BaSr2As2 [P-3m1], (01-11) surface
functional: ML-r2SCAN+rVV10
ionization energy: 3.20 eV

melt-quenched amorphous (Na₂O)₀.₅₀₈(MgO)₀.₃₆₅(P₂O₅)₀.₀₇₉(SiO₂)₀.₀₄₈
functional: ML-r2SCAN+rVV10
remark: a learned potential made the glass
Young's modulus: 53 GPa

WSeCl₄ [No. 79]
functional: ML-hybrid DFT (HSE06)
predicted band gap: 2.36 eV

Sr3(BO3)As [P63/mmc], neutral O vacancy, O-rich
functional: ML-DFT (r2SCAN)
formation energy: 6.60 eV

Nb₄N₅/β-Ga₂O₃ (001)
functional: ML-r2SCAN with HSE06 band edges
remark: this method failed a lab check
electron barrier: 0.24 eV

β-AlIn0.5Ga0.5O3/β-In0.5Ga1.5O3 on β-Al0.75In0.5Ga0.75O3(−201)
functional: an ML model of a dielectric-dependent hybrid + spin-orbit coupling
remark: this method failed a lab check
hole barrier from the first layer into the second: -0.12 eV

Li₄Ti₃Cr₄GeO₁₆ [No. 33]
functional: ML-hybrid DFT (HSE06)
predicted band gap: 3.72 eV

HoNi₂Ge₂ [No. 139]
functional: ML-DFT (r2SCAN)
remark: 4f levels left out
predicted band gap: 0.00 eV

Sc₂Ba [No. 194]
functional: ML-r2SCAN+rVV10
formation energy: 0.16 eV per atom

single-layer SnO contacted by Ti (0001)
functional: ML-r2SCAN+rVV10 with HSE06 band edges
remark: this method failed a lab check
electron barrier: 1.63 eV

Rb2La6VCu6P3Se12 [P1]
functional: ML-DFT (r2SCAN)
predicted band gap: 0.39 eV

RbTl₃Al₄Se₆ [No. 12]
functional: ML-r2SCAN+rVV10
electron effective mass: 0.41 electron masses

RbTlCdSe₃ [No. 15]
functional: ML-r2SCAN and r2SCAN+rVV10
static dielectric constant: 12.7

hexagonal Hf₅Ge₃ (101̄0) deposited on cubic ZrRu (110)
functional: ML-r2SCAN+rVV10
remark: this method failed a lab check
work of separation: 4.08 J/m²

ZrO₂–crystalline PdN interface
functional: ML-DFT (r2SCAN)
remark: a learned potential made the glass
unrelaxed work of separation: 1.56 J/m²

RaMg3In6Ag [I4/mcm]
functional: ML-DFT (r2SCAN)
phonon-limited resistivity at 300 K: 26.6 μΩ cm